Surrogate-model predictions

- MAX-phase Zr2InN (0001)/face-centered cubic Au (111): surrogate r2SCAN+rVV10 work of separation 3.8 J m⁻²
- α-Ti3AlC2 (0001)/tetragonal CdAs2 (100): surrogate r2SCAN+rVV10 (remark: this method failed a lab check: work of separation) work of separation 3.34 J m⁻²
- orthorhombic Ru4Si3 (001)/monoclinic Cu2SiSe3 (010): surrogate r2SCAN+rVV10 (remark: this method failed a lab check: work of separation) work of separation 2.36 J m⁻²
- hexagonal NiSb (10-10)/bcc Cs (110): surrogate r2SCAN+rVV10 work of separation 1.04 J m⁻²
- Sc (0001)/zinc blende-structured SiC (110) interface: surrogate r2SCAN+rVV10 (remark: this method failed its lab check) work of separation 4.06 J m⁻²
- hexagonal Ta2AlC (0001)/polar orthorhombic ZrO2 (100): surrogate r2SCAN+rVV10 (remark: this method failed a lab check: work of separation) work of separation 2.87 J m⁻²
- Fm-3m CoSi2(110) on Pm-3m SrTiO3(110): surrogate r2SCAN+rVV10 (remark: this method failed a lab check: work of separation) work of separation 1.81 J m⁻²
- Pm-3m LuPd(110) on I-42d CuAlTe2(110): surrogate r2SCAN+rVV10 (remark: this method failed a lab check: work of separation) work of separation 1.61 J m⁻²
- Im-3m Fe(110) on I-42d AgInSe2(103): surrogate r2SCAN+rVV10 (remark: this method failed a lab check: work of separation) work of separation 2.11 J m⁻²
- cubic YH2 (111)/cubic HoTe (100): surrogate r2SCAN+rVV10 work of separation 1 J m⁻²
- C11b TaNi2 (112)/pyroxene-type BiGaO3 (100): surrogate r2SCAN+rVV10 (remark: this method failed a lab check: work of separation) work of separation 2.72 J m⁻²
- cubic YSb (100)/cubic ZnSe2 (110): surrogate r2SCAN+rVV10 (remark: this method failed a lab check: work of separation) work of separation 0.94 J m⁻²
- triclinic Nb2Se9 (001)/orthorhombic CaZrO3 (010): surrogate r2SCAN+rVV10 work of separation 0.61 J m⁻²
- cubic Mo3Ga (111)/hexagonal Tc (0001): surrogate r2SCAN+rVV10 work of separation 5.07 J m⁻²
- P6/mmm TaB2(10-11) on R-3m KLaO2(0001): surrogate r2SCAN+rVV10 (remark: this method failed a lab check: work of separation) work of separation 0.45 J m⁻²
- cubic RuAl (100)/hexagonal Cr2AlC (10-10): surrogate r2SCAN+rVV10 work of separation 3.64 J m⁻²
- hexagonal ZrB2 (10-11)/cubic V3Sn (100): surrogate r2SCAN+rVV10 work of separation 3.88 J m⁻²
- Fm-3m Pb(100) on P-3m1 HfS2(0001): surrogate r2SCAN+rVV10 (remark: this method failed a lab check: work of separation) work of separation 0.45 J m⁻²
- orthorhombic Mo2C (111)/trigonal TiSe2 (0001): surrogate r2SCAN+rVV10 work of separation 1.99 J m⁻²
- cubic Pd3Sn (111)/cubic LaB6 (111): surrogate r2SCAN+rVV10 work of separation 2.48 J m⁻²
- cubic V3Si (111)/hexagonal MoP (10-11): surrogate r2SCAN+rVV10 work of separation 4.13 J m⁻²
- 2H delafossite AgAlO2 (10-10)/cubic TiPtGe (100): surrogate r2SCAN+rVV10 work of separation 1.4 J m⁻²
- cubic V3Sn (110)/α-Ga (111): surrogate r2SCAN+rVV10 work of separation 4.6 J m⁻²
- K (110)/Mg-terminated KMgF3 (001) interface: surrogate r2SCAN+rVV10 (remark: this method failed a lab check: a work of adhesion's change between two substrates) work of separation 0.32 J m⁻²
- monoclinic Co2Al9 (001)/cubic SrTiO3 (100): surrogate r2SCAN+rVV10 (remark: this method failed a lab check: work of separation) work of separation 2.24 J m⁻²
- Li (110)/Mo2N (100) interface: surrogate r2SCAN+rVV10 (remark: this method has passed no lab check, and failed one on pairs that react) work of separation 2.32 J m⁻²
- orthorhombic ZrPtGe (001)/hexagonal PbI2 (0001): surrogate r2SCAN+rVV10 (remark: this method failed a lab check: work of separation) work of separation 0.56 J m⁻²
- cubic Ca (100)/tetragonal TaO2 (110): surrogate r2SCAN+rVV10 work of separation 1.88 J m⁻²
- orthorhombic CaAg (001)/cubic antiperovskite Ca3PN (110): surrogate r2SCAN+rVV10 (remark: this method failed a lab check: work of separation) work of separation 1.02 J m⁻²
- cubic LiBr (110)/monoclinic SrNb2O6 (010): surrogate r2SCAN+rVV10 work of separation 0.78 J m⁻²
- tetragonal Sn (101)/tetragonal ScVO4 (100): surrogate r2SCAN+rVV10 (remark: this method failed a lab check: work of separation) work of separation 0.46 J m⁻²
- hexagonal VB2 (10-12)/L12 Ni3Si (111): surrogate r2SCAN+rVV10 work of separation 4.18 J m⁻²